* ZrO(CO3) [P21/m]: ML-r2SCAN+rVV10 mh* 2.54 mₑ